Estimated by a model fitted to DFT

Pt₃Ge₂(001) (Pnma) on a Nb₃Te(111) (Pm3̄n) substrate | surrogate r2SCAN+rVV10 | W_sep: 3.3 J/m²
Lu(101̄0) (P6₃/mmc) on a CaCl₂(010) (Pnnm) substrate | surrogate r2SCAN+rVV10 (remark: this method failed a lab check: work of separation) | W_sep: 0.8 J/m²
R-3m As(0001) on P3121 Se(10-10) | surrogate r2SCAN+rVV10 (remark: this method failed a lab check: work of separation) | W_sep: 0.3 J/m²
SrGeO₃(101̄) (C2/c) on a SiO₂(110) (I4̄2d) substrate | surrogate r2SCAN+rVV10 | W_sep: 1.8 J/m²
Cu₂GeTe₃(101) (Imm2) on a MoTe₂(001) (P2₁/m) substrate | surrogate r2SCAN+rVV10 | W_sep: 0.5 J/m²
CrB(021) (Cmcm) on a KLaO₂(0001) (R3̄m) substrate | surrogate r2SCAN+rVV10 (remark: this method failed a lab check: work of separation) | W_sep: 0.7 J/m²
I4/mcm Ta2Ni(110) on P4/nmm ZrS(001) | surrogate r2SCAN+rVV10 | W_sep: 2.8 J/m²
Tm(101̄0) (P6₃/mmc) on a HoRh(110) (Pm3̄m) substrate | surrogate r2SCAN+rVV10 | W_sep: 2.6 J/m²
Ca(001) on HfSi(111) (FeB structure) | surrogate r2SCAN+rVV10 (remark: this method has passed no lab check, and failed one on pairs that react) | W_sep: 1.7 J/m²
Ir₃Ge₇(100) (Im3̄m) on a ThRh₃(100) (Pm3̄m) substrate | surrogate r2SCAN+rVV10 | W_sep: 4.5 J/m²
CaAg(010) (Cmcm) on a TiAl₃(112) (I4/mmm) substrate | surrogate r2SCAN+rVV10 | W_sep: 1.5 J/m²
P63/mmc Ti3Al(0001) on I4/mmm Ba2ZnN2(001) | surrogate r2SCAN+rVV10 (remark: this method failed a lab check: work of separation) | W_sep: 1.4 J/m²